Estimates, from a fitted model

# ML-estimated fundamental band gap [eV]; ML-estimated enthalpy of formation from the elements [eV/atom]; ML-estimated volume per atom [Å³]; ML-estimated melting point [kelvins]
Bi0.46Dy0.54VO4 = 2.65 -2.60 13.8 1586
Cs2ZnGe2.2Sn0.8S8 = 2.99 -0.89 28 1021
ScCoO3 (Pnma) = 1.66 -2.58 9.4 2014
Li2HfZnTe4 = 1.54 -0.89 28 1109
Zn2SiGeP4 = 2.02 -0.36 19.5 1505
Cd0.75Zn2.25Hg2S4Te = 1.33 -0.57 24 1272
Li2Te3Se3O16 = 3.75 -1.17 13.2 926
KTiNbO5 = 3.25 -2.95 14.1 1614
PrBe3N3 = 2.42 -1.31 9.8 1951
Rb2.8K1.2GeP4Se12 = 2.09 -0.67 30 760
Cs0.2Rb0.8TaWO6 = 3.59 -2.60 15.4 1639
SrTb2Te4 = 1.45 -1.71 34 1688
In2Sb4Mn4S13 = 1.38 -0.63 22 1066
Ge0.999As0.001 = 0.72 -0.02 23 1006
Gd2.7Sc1.3S6 = 1.80 -2.29 21 1779
CsYS2 (R-3m) = 3.89 -2.17 29 1887
Ga1.5Cu0.5S2.6 = 2.44 -0.87 20 1386
Eu2Ti2O5Se2 = 1.18 -2.95 15.2 1789
CdIn4As4S = 0.59 -0.37 27 1227
K2Te4MnSn = 1.16 -0.73 34 982
ZnO0.12S0.88 = 3.16 -1.09 18.8 1758
NaBiH4O4 = 3.71 -1.20 11.0 691
MoBi8S15 = 1.18 -0.36 24 1028
Eu3NbO7 = 3.26 -3.36 13.7 2208